Estimates for ideal, clean interfaces

When a face-centered cubic Al(111)/body-centered cubic Mo(110) junction is calculated with surrogate r2SCAN+rVV10, the work of separation W_sep is 4.39 J m⁻².

We ran surrogate r2SCAN+rVV10 on Fe(110) on In2O3(11−20) (corundum structure) (remark: this method failed a lab check: a work of adhesion's change between two substrates) and found that its work of separation W_sep is 2.47 J m⁻².

When Pnma ZrGe(010) on Fm-3m Fe3Si(111) is calculated with surrogate r2SCAN+rVV10, the work of separation W_sep is 3.64 J m⁻².

We ran surrogate r2SCAN+rVV10 on a L12 ScRh3(111)/Fe2P-type Pd2Si(11-21) junction and found that its work of separation W_sep is 3.97 J m⁻².

When a cubic MgAg(110)/tetragonal TmOI(001) junction is calculated with surrogate r2SCAN+rVV10 (remark: this method failed a lab check: work of separation), the work of separation W_sep is 0.47 J m⁻².

When a CuAu-type NbIr(101)/tetragonal Sr4As2O(101) junction is calculated with surrogate r2SCAN+rVV10 (remark: this method failed a lab check: work of separation), the work of separation W_sep is 1.67 J m⁻².

When P63/mmc Mg(0001) on P63/mmc CuAlO2(10-10) is calculated with surrogate r2SCAN+rVV10 (remark: this method failed a lab check: work of separation), the work of separation W_sep is 0.77 J m⁻².

We ran surrogate r2SCAN+rVV10 on a cubic TiIr3(100)/hexagonal V2AlC(0001) junction and found that its work of separation W_sep is 6.25 J m⁻².

When a trigonal ZrSe2(0001)/monoclinic Y2Si2O7(110) junction is calculated with surrogate r2SCAN+rVV10, the work of separation W_sep is 0.4 J m⁻².

When Fm-3m VN(100) on Immm Nb3B4(001) is calculated with surrogate r2SCAN+rVV10, the work of separation W_sep is 3.09 J m⁻².

When Pcca BiGaO3(001) on Fm-3m CaF2(110) is calculated with surrogate r2SCAN+rVV10, the work of separation W_sep is 0.67 J m⁻².

When P42/mnm Ti2N(210) on R-3m PtCoO2(01-12) is calculated with surrogate r2SCAN+rVV10, the work of separation W_sep is 3.97 J m⁻².

When a hexagonal GaS(0001)/trigonal ThCu2P2(0001) junction is calculated with surrogate r2SCAN+rVV10, the work of separation W_sep is 0.4 J m⁻².

When a NaCl-type PaAs(100)/tetragonal CdZnTe2(001) [zincblende (100)] junction is calculated with surrogate r2SCAN+rVV10 (remark: this method failed a lab check: work of separation), the work of separation W_sep is 0.74 J m⁻².

We ran surrogate r2SCAN+rVV10 on a hexagonal Pt2Si3(0001)/L12 ScRh3(100) junction and found that its work of separation W_sep is 4.95 J m⁻².

We ran surrogate r2SCAN+rVV10 on a SiO2(001) [I-42d]/orthorhombic ScAlO3(100) junction and found that its work of separation W_sep is 2.54 J m⁻².

When Fd-3m LaRh2(110) on P21/m ZrSe3(001) is calculated with surrogate r2SCAN+rVV10 (remark: this method failed a lab check: work of separation), the work of separation W_sep is 1.93 J m⁻².

When a hexagonal LaZn5(0001)/B2 NdCd(110) junction is calculated with surrogate r2SCAN+rVV10, the work of separation W_sep is 2.27 J m⁻².

We ran surrogate r2SCAN+rVV10 on a L12 TmIn3(100)/orthorhombic CuSe2(101) junction and found that its work of separation W_sep is 2.18 J m⁻².

We ran surrogate r2SCAN+rVV10 on Pm-3m YPd3(111) on I4/mmm SnF4(001) (remark: this method failed a lab check: work of separation) and found that its work of separation W_sep is 0.95 J m⁻².

We ran surrogate r2SCAN+rVV10 on P63/mmc Tc(10-10) on Pnma PtSi(100) and found that its work of separation W_sep is 3.84 J m⁻².

When a B2 NdHg(111)/rhombohedral Cs2O(0001) junction is calculated with surrogate r2SCAN+rVV10 (remark: this method failed a lab check: work of separation), the work of separation W_sep is 0.39 J m⁻².

We ran surrogate r2SCAN+rVV10 on a cubic La(100)/cubic Ir3Ge7(100) junction and found that its work of separation W_sep is 3.04 J m⁻².

When a tetragonal TaMoN(001)/orthorhombic VB(111) junction is calculated with surrogate r2SCAN+rVV10, the work of separation W_sep is 2.41 J m⁻².

We ran surrogate r2SCAN+rVV10 on a face-centered cubic Th(100)/hexagonal WC(11-20) junction and found that its work of separation W_sep is 3.79 J m⁻².

When a hexagonal Ru7B3(0001)/delafossite PtCoO2(0001) junction is calculated with surrogate r2SCAN+rVV10, the work of separation W_sep is 5.64 J m⁻².

When a cubic ThN(111)/cubic LaTe(100) junction is calculated with surrogate r2SCAN+rVV10, the work of separation W_sep is 1.35 J m⁻².

We ran surrogate r2SCAN+rVV10 on an orthorhombic TiSi(110)/cubic NbO(110) junction and found that its work of separation W_sep is 2.61 J m⁻².

When P4/mmm NbIr(110) on P63/mmc BaAgP(10-10) is calculated with surrogate r2SCAN+rVV10 (remark: this method failed a lab check: work of separation), the work of separation W_sep is 2.13 J m⁻².

We ran surrogate r2SCAN+rVV10 on F-43m AlSb(111)A on Pnma SrCaSn(001) and found that its work of separation W_sep is 1.11 J m⁻².

We ran surrogate r2SCAN+rVV10 on a face-centered cubic Au(110)/cubic NbC(100) junction and found that its work of separation W_sep is 1.8 J m⁻².

We ran surrogate r2SCAN+rVV10 on Pm-3m HfRu(111) on Pm-3m SrMg(111) and found that its work of separation W_sep is 2.98 J m⁻².